Output of a DFT surrogate for known or invented materials (not first-principles results).

* orthorhombic SrScAuTe2S(100) (Cmcm, No. 63), from the bulk band edges: ML-r2SCAN+rVV10 E_vac − E_VBM 4.29 eV
* rhombohedral Ba3Ca2As2Te2 (R-3m, No. 166), temperature: 300: ML-r2SCAN+rVV10 κL (avg., isotopically pure, 300 K, r2SCAN-BTE) 1.96 W m-1 K-1
* orthorhombic Zn3InAsTe3(111) (Pmm2, No. 25): ML-r2SCAN+rVV10 E_surf 0.56 J/m2
* cubic InLi(110) (Pm-3m, No. 221): ML-r²SCAN H2O adsorption energy (r2SCAN) -0.72 eV
* monoclinic SrGa2P2(210) (P2/m, No. 10): ML-r2SCAN+rVV10 E_vac − E_VBM 3.60 eV
* monoclinic RbNaCoMnSe3 (P21/m, No. 11): ML-HSE estimated band gap 2.19 eV
* CaIrO3 (P21/c): ML-r2SCAN, quasi-harmonic to first order αV/3 at 300 K (r2SCAN) 6.9 10⁻⁶/K
* rhombohedral KRb2InCl6 (R-3, No. 148): ML-r2SCAN+rVV10 mh 7.1 m0